Estimates, from a fitted model

For each compound: ML-estimated Debye temperature θ_D [K]; ML-estimated volume modulus [GPa]; ML-estimated formation enthalpy per atom [eV/atom]; ML-estimated nanoindentation hardness [GPa]; ML-estimated melting point [K]
BeZrSb 360 98 -0.57 6.0 1900
CuFeSn2 280 92 -0.01 4.1 980
Zn₃Gd₅ 200 46.3 -0.30 1.7 1200
BiAs₂ 200 48.1 -0.04 1.0 820
Si₅Ni (P6/mmm, hexagonal) 530 121 -0.12 9 1100
SnCo₃As 290 145 -0.19 5.8 1200
BaSr3Ni2 (Pmc21) 140 18.7 -0.05 1.3 800
TbMn3.2Ni0.8Cr2Sn6 310 83 -0.22 3.9 1200
Sb3B 240 59 0.05 4.3 890
NiSTe 260 64 -0.31 3.0 1100
Mn8Cu5 390 99 -0.01 4.2 1300
Fe₄Sb₁₂Y (Im3̄, cubic) 310 91 -0.21 4.5 1200
Pd₃Sn₄Y 230 96 -0.72 4.1 1300
Ni₄LaAs₁₂ 350 110 -0.39 7.5 1300
CrSrB₄ 790 166 -0.48 20 2200
Pd₂HoSi 270 132 -1.01 5.6 1700
V₄P₁.₃As₀.₇C 500 200 -0.72 10 2000
Cd₅CaAs₃ 200 55 -0.36 1.7 1100
NaAl₀.₉₇Ga₀.₀₃Ge 280 38.3 -0.28 2.5 990
Te1.68MoSe0.32 210 41.5 -0.39 2.4 1400
CaCeS3 300 60 -2.26 2.8 1700
FeMgLiSi 480 79 -0.22 5.0 1200
CrCoAl₂O₆ 700 202 -2.66 15 1800
ScSb₂Cu₂Se₂O₄ 260 60 -1.47 3.0 1200
Mo₂Fe₃ (I4/mmm, tetragonal) 450 232 0.01 9 1700
NdAgS2 250 66 -1.54 1.6 1500
NiSrAsF 280 71 -1.96 3.5 1400
Eu₂Ir₃ZnSr₃O₁₃ 340 153 -2.25 7.7 1700
SnMo2C 340 191 -0.08 3.8 1900
KSr3Ir8O24 330 134 -1.30 7.9 1500
Rh₀.₄Ru₀.₆ 500 286 0.01 2.8 2200
LuN₂Ni 390 174 -0.94 11 1800